These calculated values have been blurred a little, so none is exact

Q: What does approximate HSE06 give for the V_Al-V_O pair in rhombohedral LaAlO3?
A: The binding energy with the Fermi level at mid-gap is 2.05 eV.

Q: What does approximate HSE06 give for B on C's site next to Be on C's site in C (space group Fd-3m)?
A: The neutral binding energy is 2.5 eV.

Q: What does approximate HSE06 give for Si at a site normally held by Al with the Y-on-Al substitution as its nearest neighbour in alpha-Al2O3 (remark: Si_Al–Y_Al(-3) may not be converged; some electrons of Si_Al–Y_Al(-3) may be the host's own)?
A: The transition level for -1/-3 relative to the VBM is 7.47 eV.

Task: estimate the approximate HSE06 result for a V_O vacancy next to a H_i interstitial in rock-salt MgO (remark: the atom fills the vacancy; at or just beyond a band edge in HSE06).
Answer: transition level above valence band (+1/-1) 7.32 eV

Q: What does approximate HSE06 give for the Ba_Hf-F_O complex in monoclinic HfO2 (remark: the host may rearrange around Ba_Hf–F_O(+2); a lower state of Ba_Hf–F_O(+2) may be missing; the host may rearrange around Ba_Hf–F_O(+1))?
A: The +2/+1 transition level relative to the CBM (downward) is 4.97 eV.

Task: estimate the approximate HSE06 result for the 1NN complex of one Mo atom in place of a host W atom with the W monovacancy in 2H-WSe2.
Answer: Fermi-level-dependent binding energy at the valence band's top 0.02 eV

Task: estimate the approximate HSE06 result for C in place of one O atom in β-Ga2O3 (remark: C_O(+5) may not be converged).
Answer: +5/+4 transition level relative to the CBM (downward) 3.29 eV

Task: estimate the approximate HSE06 result for the F interstitial immediately neighbouring Mo on the In sublattice in bixbyite In2O3 (remark: F_i can rearrange into a lower defect).
Answer: binding energy (positive if they attract) (Mo_In(+2) + F_i(-1) → Mo_In–F_i(+1)) 1.05 eV

Task: estimate the approximate HSE06 result for a nearest-neighbor pair of a Mg atom occupying a Zn site and substitutional Li on the Zn sublattice in wurtzite ZnO (remark: Li_Zn probably holds its hole too weakly here).
Answer: Fermi-level-dependent binding energy at mid-gap -0.11 eV

Task: estimate the approximate HSE06 result for Ca at an Al site paired with Ca at an Al site in wurtzite AlN.
Answer: charge-conserving binding energy for Ca_Al(+1) + Ca_Al(+1) → Ca_Al–Ca_Al(+2) -0.17 eV

Task: estimate the approximate HSE06 result for Ca on Ga's site next to Mg on Ga's site in wurtzite GaN (remark: the host may rearrange around Ca_Ga–Mg_Ga(+1)).
Answer: thermodynamic +1/0 level above the valence band 0.01 eV

Task: estimate the approximate HSE06 result for a nearest-neighbor pair of S replacing a C atom and O at a C site in 4H-SiC (space group P63mc).
Answer: neutral binding energy 1.08 eV

Task: estimate the approximate HSE06 result for Si substituting for Y next to a missing O atom in cubic Y2O3 (space group Ia-3).
Answer: +3/+2 level relative to the VBM 2.78 eV

Q: What does approximate HSE06 give for a complex of the H_i defect and a single F interstitial at nearest-neighbour separation in InGaZnO4 (space group P2/m) (an ordered alloy) (remark: F_i–H_i(+2) is lower with its parts further apart; the host may rearrange around F_i–H_i(+2); F_i(+1) can rearrange into a lower defect; F_i can rearrange into a lower defect)?
A: The fixed-charge binding energy (q = +2) is -0.11 eV.

Task: estimate the approximate HSE06 result for P on Te's site next to a vacancy of Zn in zinc-blende ZnTe (remark: P_Te–v_Zn can rearrange into a lower defect).
Answer: pair binding energy for a Fermi level at the conduction band's bottom -1.48 eV

Q: What does approximate HSE06 give for a nearest-neighbor pair of a hydrogen atom at an interstitial site and a vacant oxygen site in α-quartz SiO2?
A: The binding energy (positive if they attract) (Fermi level at the conduction band's bottom) is 0.26 eV.

Task: estimate the approximate HSE06 result for a carbon interstitial paired with an O_i interstitial in diamond cubic Si (space group Fd-3m).
Answer: binding energy (positive if they attract) (Fermi level at the valence band's top) 1.52 eV

Task: estimate the approximate HSE06 result for a Si_Hf substitution in zircon-type HfSiO4.
Answer: transition level above valence band (-1/-2) 4.84 eV

Task: estimate the approximate r2SCAN result for Al migration by the interstitial mechanism in TiO2 (space group P42/mnm) (rutile, charge +3).
Answer: kinetic barrier to long-range diffusion (along [0 0 1]) 0.22 eV

Task: estimate the approximate r2SCAN result for Ni on interstitial sites in charge state +2 in bixbyite Sc2O3 (unpaired electrons: 2).
Answer: rate-limiting migration barrier (in all three dimensions) 2.08 eV

Q: What does approximate HSE06 give for a nearest-neighbor pair of boron at a beryllium site and boron substituting for beryllium in wurtzite BeO (remark: the host may rearrange around B_Be–B_Be(-4); B_Be–B_Be(-4) may not be converged)?
A: The association energy for B_Be(-3) + B_Be(-1) → B_Be–B_Be(-4) is 2.29 eV.

Task: estimate the approximate HSE06 result for C on N's site next to a vacancy of N in cubic BN (remark: C_N–v_N can rearrange into a lower defect).
Answer: +2/+1 charge-state transition energy above the VBM 1.23 eV

Task: estimate the approximate HSE06 result for the nearest-neighbour configuration of the Si monovacancy and Ge substituting for Si in β-Si3N4 (remark: Ge_Si–v_Si can rearrange into a lower defect; v_Si can rearrange into a lower defect).
Answer: reaction energy gain for Ge_Si(0) + v_Si(-1) → Ge_Si–v_Si(-1) 0.42 eV

Task: estimate the approximate r2SCAN result for diffusing F interstitials in TaC (space group Fm-3m) (rock-salt).
Answer: migration barrier (in all three dimensions) 1.63 eV